Estimated by a model fitted to DFT

Calculations on a B(Hf)-Be(Hf) pair in ferroelectric orthorhombic HfO2 with surrogate hybrid DFT (HSE06) (remark: shallow levels aren't counted) yield a (-1/0) charge transition level above the VBM of 1.43 eV. With ML-hybrid DFT (HSE06), we obtain for a C(O)-Nb(Al) pair in α-Al2O3 (remark: shallow levels aren't counted) a (+2/+4) charge transition level above the VBM of 2.08 eV. Calculations on a vacancy of Si next to interstitial Cr in diamond cubic Si [Fd-3m] with ML-predicted hybrid DFT (HSE06) (remark: shallow levels aren't counted) yield a (-1/0) charge transition level above the VBM of 0.75 eV.